# Estimates from a network trained on simulations for real and hypothetical materials

Ho5V2O12 (C2/m) by ML-DFT (r2SCAN) → modulus of rigidity (G) 80 GPa